Machine-learning estimates, not calculations

Task: estimate the ML-estimated r²SCAN+rVV10 result for Pnma PtSi(100) on Pmn21 WTe2(001).
Answer: work of interfacial separation 0.75 J m-2

Task: estimate the ML-estimated r²SCAN+rVV10 result for Cmce CoGe2(111) on Pm-3m Cu3Au(100).
Answer: work of interfacial separation 2.69 J m-2

Task: estimate the ML-estimated r²SCAN+rVV10 result for the Ir4Si5(001)/Co2FeAl(111) interface.
Answer: work of interfacial separation 4.57 J m-2

Q: What does ML-estimated r²SCAN+rVV10 give for Fm-3m LaSb(100) on F-43m ErAuSn(110) (remark: this method failed a lab check: work of separation)?
A: The work of interfacial separation is 1.55 J m-2.

Task: estimate the ML-estimated r²SCAN+rVV10 result for Pmmn Cu3Ge(001) on P63/mmc Zr(10-11).
Answer: work of interfacial separation 3.28 J m-2

Task: estimate the ML-estimated r²SCAN+rVV10 result for Pbam Ti9Se2(100) on Fm-3m Au(110).
Answer: work of interfacial separation 3.97 J m-2

Q: What does ML-estimated r²SCAN+rVV10 give for Fm-3m Ir(100) on P42/nmc Nb4O5(100)?
A: The work of interfacial separation is 5.09 J m-2.

Q: What does ML-estimated r²SCAN+rVV10 give for the CuGaS2(110)/Rh2S3(001) interface?
A: The work of interfacial separation is 0.89 J m-2.

Task: estimate the ML-estimated r²SCAN+rVV10 result for P-6m2 MoP(0001) on Pm-3m MgAu(100).
Answer: work of interfacial separation 3.05 J m-2

Q: What does ML-estimated r²SCAN+rVV10 give for I4/mcm Ta2B(211) on Fm-3m Al(111)?
A: The work of interfacial separation is 3.85 J m-2.

Task: estimate the ML-estimated r²SCAN+rVV10 result for the hexagonal Co(0001)/BiTaO4(010) interface (remark: this method failed a lab check: work of separation).
Answer: work of interfacial separation 0.55 J m-2

Q: What does ML-estimated r²SCAN+rVV10 give for the tetragonal YSi2(103)/Ti2GaC(0001) interface?
A: The work of interfacial separation is 3.65 J m-2.

Task: estimate the ML-estimated r²SCAN+rVV10 result for Fm-3m Li2Te(111) on Pnnm InS(010).
Answer: work of interfacial separation 0.49 J m-2

Q: What does ML-estimated r²SCAN+rVV10 give for the Ti2AlC(0001)/ScB12(110) interface?
A: The work of interfacial separation is 5.67 J m-2.

Q: What does ML-estimated r²SCAN+rVV10 give for R-3m PdCoO2(0001) on Pm-3m Ni3Si(111)?
A: The work of interfacial separation is 4.76 J m-2.

Q: What does ML-estimated r²SCAN+rVV10 give for Pm-3m LiTl(110) on Fm-3m Au(111)?
A: The work of interfacial separation is 1.9 J m-2.